TiAl (101)/CaMoO4 (112) stack by ML-r2SCAN+rVV10 with HSE06 band edges -> Schottky barrier to the conduction band 0.51 eV
Os(0001) on YAlO3(010) (orthorhombic perovskite structure) by ML-r2SCAN+rVV10 with HSE06 band edges -> Schottky barrier to the conduction band 4.08 eV
Os (0001)/AlF3 (11−20) stack by ML-r2SCAN+rVV10 with HSE06 band edges -> Schottky barrier to the conduction band 2.42 eV
Zr (0001)/LiCl (110) stack by ML-r2SCAN+rVV10 with HSE06 band edges -> Schottky barrier to the conduction band 2.63 eV
Ga (010)/GaPO4 (01−12) stack by ML-r2SCAN+rVV10 with HSE06 band edges -> Schottky barrier to the conduction band 2.38 eV
Pd(001) on LaInO3(100) (orthorhombic perovskite structure) by ML-r2SCAN+rVV10 with HSE06 band edges -> Schottky barrier to the conduction band 2.00 eV
Mo(110) on SrSnO3(001) (orthorhombic perovskite structure) by ML-r2SCAN+rVV10 with HSE06 band edges -> Schottky barrier to the conduction band -0.19 eV
Pb(001) on Al-ended LiAlO2(101) (γ-LiAlO2 structure) by ML-r2SCAN+rVV10 with HSE06 band edges -> Schottky barrier to the conduction band 2.97 eV
Ni(001) on Na2O(111) (antifluorite structure) by ML-r2SCAN+rVV10 with HSE06 band edges -> Schottky barrier to the conduction band 2.51 eV
Ta (110)/SnO (001) stack by ML-r2SCAN+rVV10 with HSE06 band edges -> Schottky barrier to the conduction band -0.13 eV
Sn (100)/MgF2 (110) stack by ML-r2SCAN+rVV10 with HSE06 band edges -> Schottky barrier to the conduction band 2.65 eV
Hf (0001)/CaWO4 (001) stack by ML-r2SCAN+rVV10 with HSE06 band edges -> Schottky barrier to the conduction band 1.00 eV